Calculated results with some random noise added

The (B_Si + Se_Si) complex in silicon-I was studied in approximate hybrid DFT (HSE06), where its E_bind for B_Si^- + Se_Si^+ → (B_Si–Se_Si)^0 (isolated defects minus complex) equals 0.45 eV.
The (Ga_Zr + Mg_Zr) complex in monoclinic zirconia in P21/c was studied in approximate hybrid DFT (HSE06), where its E_bind for Fermi energy at mid-gap (isolated defects minus complex) equals 0.37 eV.
Within approximate hybrid DFT (HSE06), the (Mg_Sc + Zr_Sc) complex in cubic scandium oxide is found to have an E_bind for neutral defects (isolated defects minus complex) of 4.92 eV.
Zr on Hf's site next to a vacancy of Hf in HfO2 in Pca21 was studied in approximate hybrid DFT (HSE06) (remark: the host may rearrange around Zr_Hf–v_Hf(-1); Zr_Hf–v_Hf can rearrange into a lower defect; the host may rearrange around v_Hf(-1); v_Hf can rearrange into a lower defect), where its E_bind for Zr_Hf^0 + V_Hf^- → (Zr_Hf–V_Hf)^- (isolated defects minus complex) equals 0.06 eV.